ML estimates for possibly hypothetical materials

ML-r2SCAN+rVV10 predicts that BeSb2O6 in P42/mnm has an estimated band gap of 2.3 eV.
ML-r2SCAN predicts that monoclinic Pd8N4F3 in C2/m has an estimated band gap of 0.0 eV.